Approximate values from a learned model for materials that may not exist (not first-principles results):

ML-r2SCAN gives the (101̄1) hexagonal Sc₅Pb₃ surface (space group P6₃/mcm) an E_vac − E_F of 3.51 eV.
ML-r2SCAN predicts that the (100) monoclinic Er₂Hf₂Sn surface (space group C2/c) has an E_vac − E_F of 3.20 eV.
ML-r2SCAN predicts that the (30-1) surface of Y23ThSi7C (space group Pm) has an E_vac − E_F of 3.13 eV.
ML-r2SCAN gives the (001) tetragonal Ni₂PdGe₂ surface (space group P4/nmm) an E_vac − E_F of 4.57 eV.
ML-RPBE predicts that the (102̄) monoclinic Fe₂NbS₃ surface (space group P2₁/m) has an E_vac − E_F of 4.82 eV.
ML-r2SCAN+rVV10 gives the (010) monoclinic Ba₂ZnIn₃ surface (space group Cm) an E_vac − E_F of 3.22 eV.
ML-r2SCAN predicts that the (111) tetragonal Cr₂FeIrN surface (space group P4/mmm) has an E_vac − E_F of 4.88 eV.
ML-r2SCAN predicts that the (001) monoclinic Au₆InGe₂ surface (space group C2/m) has an E_vac − E_F of 4.60 eV.
ML-r2SCAN+rVV10 gives the (022̄1) rhombohedral Ga₃O surface (space group R3̄m) an E_vac − E_F of 4.30 eV.
ML-r2SCAN+rVV10 gives the (112) tetragonal La₃RuN₅ surface (space group I4/mcm) an E_vac − E_F of 2.15 eV.
ML-r2SCAN gives the (0001) rhombohedral Sr₇Al₁₀ surface (space group R3̄m) an E_vac − E_F of 2.43 eV.
ML-r2SCAN gives the (100) tetragonal NiN surface (space group P4/n) an E_vac − E_F of 5.03 eV.
ML-r2SCAN gives the (0001) hexagonal CaRh₃CuZn surface (space group P6̄m2) an E_vac − E_F of 3.33 eV.
ML-PBEsol predicts that the (001) surface of Ti2TaPbC2Sb (space group P21/m) has an E_vac − E_F of 4.38 eV.
ML-r2SCAN gives the (103) tetragonal La₅Co₂Zn surface (space group I4/mcm) an E_vac − E_F of 2.71 eV.
ML-r2SCAN+rVV10 gives the (110) orthorhombic Zr₂RhLa₃ surface (space group C222₁) an E_vac − E_F of 2.84 eV.